Estimates, from a fitted model

# ML-estimated band gap [eV]; ML-estimated bulk modulus [GPa]; ML-estimated melting temperature [kelvins]
Al<sub>3</sub>Ca<sub>5</sub>O<sub>9</sub>F (Cm): 6.4, 110, 2052
ZrNa<sub>2</sub>N<sub>2</sub>: 2.3, 90, 1565
GaZn<sub>2</sub>KCl<sub>2</sub>O<sub>3</sub> (R32): 5.5, 33, 1182
EuCr<sub>0.02</sub>Sc<sub>0.98</sub>CuS<sub>3</sub> (Cmcm): 1.6, 66, 1528
Er<sub>0.0768</sub>La<sub>0.8832</sub>FeO<sub>3</sub>: 2.1, 170, 1992
HgSrGeS<sub>4</sub>: 3.0, 41, 1172
HNbTeO<sub>6</sub>: 3.3, 80, 1172
MnO<sub>6</sub>Cl<sub>2</sub>: 3.4, 15, 396
KCeS<sub>2.4</sub>Se<sub>0.6</sub>: 2.1, 36, 1205
Cs<sub>2</sub>AgBi<sub>0.42</sub>Sb<sub>0.58</sub>Br<sub>6</sub>: 2.1, 23, 808
MoTc<sub>3</sub>Li<sub>3</sub>O<sub>14</sub>: 2.6, 35, 866
Na<sub>0.97</sub>Ag<sub>0.03</sub>In<sub>5</sub>S<sub>8</sub>: 2.2, 63, 1251
Cs<sub>4</sub>B<sub>3</sub>BiO<sub>7</sub>: 3.2, 33, 1072
Ta<sub>0.03</sub>Hg<sub>2</sub>P<sub>2.97</sub>I: 1.6, 41, 831
K<sub>1.6</sub>Rb<sub>0.4</sub>ZnS<sub>2</sub>: 3.8, 27, 1148
SnAgCrSe<sub>4</sub>: 0.69, 56, 1074